Surrogate-model predictions

Compound & Space group & System & Method & Migration barrier [eV] \\
\hline
SiC & P63mc & Zn migration by the vacancy mechanism, 4H, on Si's site, paired with a vacancy of Si, charge -4 & surrogate HSE06 & 3.51 \\
yttrium fluoride & Pnma, No. 62 & diffusion of interstitial Ge, orthorhombic, 4+ charge state & surrogate r2SCAN & 2.05 \\